Task: estimate the ML-r2SCAN+rVV10 result for 2L-TaSe2I2 (remark: this method failed a lab check).
Answer: work of adhesion 0.233 J/m²

Task: estimate the ML-r²SCAN result for In3HgP3Pd15Se (Pmm2).
Answer: intrinsic resistivity at 300 K 36.6 μΩ-cm

Q: What does ML-r2SCAN+rVV10 give for Sn2SbTe (No. 128)?
A: The formation enthalpy is -0.11 eV/atom.

Q: What does ML-r2SCAN with HSE06 band edges give for Ga on Y's site in Y2O2Te (I4/mmm) (in the growth that favours it most) (remark: further charges may be stable)?
A: The formation energy ΔEf with the Fermi level at the center of the bandgap is 1.86 eV.

Q: What does ML-HSE06 give for FeSI (Pnma)?
A: The optical dielectric constant is 7.08.

Q: What does ML-r2SCAN+rVV10 give for melt-quenched amorphous 50Nb2O5·28K2O·22P2O5 (remark: a learned potential made the glass)?
A: The Young's modulus (Y) is 41.2 GPa.

Task: estimate the ML model of a dielectric-dependent hybrid with spin–orbit coupling result for the junction between SrSnO3 and SrHf0.75Sn0.25O3, strained to LaScO3 (001) (remark: this method failed a lab check).
Answer: valence band lineup (SrSnO3 measured from SrHf0.75Sn0.25O3) -0.02 eV

Task: estimate the ML-r²SCAN result for paired Ir-on-Pr and Pr-on-Ir antisites in pyrochlore Pr2Ir2O7 (charge: 0).
Answer: defect formation energy E_form of a closely spaced antisite pair 3.58 eV

Q: What does ML-r²SCAN give for the neutral Pu vacancy in PuGe (No. 62) (Pu-rich limit)?
A: The E_f is 2.47 eV.

Q: What does ML-r²SCAN give for Fe3Co3SiGe2 (No. 59)?
A: The modulus of rigidity is 78 GPa.

Q: What does ML-r²SCAN give for Ca3Pt4Au8 (P-1)?
A: The compression modulus is 121 GPa.

Task: estimate the ML-r²SCAN result for Ag3Bi3TeSe2S9 (P-1).
Answer: hole eff. mass 0.69 m_e